ML estimates for known or invented materials (not first-principles results):

We ran ML-r²SCAN+rVV10 on CuZn(110) bonded to rutile-type GeO2(110) (remark: this method failed a lab check) and found that its W_sep is 1.20 J m-2. We ran ML-r²SCAN+rVV10 on NiAl(110) bonded to C-terminated W2C(110) (remark: this method failed a lab check) and found that its W_sep is 2.81 J m-2.